ML-r2SCAN gives MoRh8 (I4/mmm) a reflectance (dip in reflectance) of 73 %.

ML-r2SCAN predicts that Ni8SnMoIr2 (P-6m2) has a reflectance (dip in reflectance) of 61 %.

ML-r2SCAN predicts that Ge4Te5S (C2/m) has a reflectance (dip in reflectance) of 49 %.

ML-r2SCAN predicts that tetragonal Mg2Ir5GeB2 (P4/mbm) has a reflectance (dip in reflectance) of 42 %.

ML-r2SCAN gives cubic CaZn2Te (Fm-3m) a reflectance (dip in reflectance) of 43 %.

ML-r2SCAN gives cubic Ca3Ni4Pt4 (I-43m) a reflectance (dip in reflectance) of 51 %.

ML-r2SCAN gives orthorhombic Lu6Ge2As (Amm2) a reflectance (dip in reflectance) of 42 %.

ML-r2SCAN predicts that tetragonal SrAg2GeSi (I4mm) has a reflectance (dip in reflectance) of 34 %.

ML-r2SCAN predicts that tetragonal Hf2Au (I4/mmm) has a reflectance (dip in reflectance) of 48 %.

ML-r2SCAN gives cubic ScBaF6 (Fm-3m) a reflectance (dip in reflectance) of 1 %.

ML-r2SCAN gives ScAuAgGa (F-43m) a reflectance (dip in reflectance) of 42 %.

ML-r2SCAN predicts that tetragonal SiMgCu4Zn2 (P4/mmm) has a reflectance (dip in reflectance) of 48 %.